A fitted model's guesses

MgCd₂O₃ [No. 44] by ML-r2SCAN shifted to the HSE06 gap -> refractive index along the c axis at 589 nm 2.1